Output of a DFT surrogate for possibly hypothetical materials

Within ML-r2SCAN+U, Ca2AlO4Cl (Pbcm) is found to have an incompressibility of 80 GPa.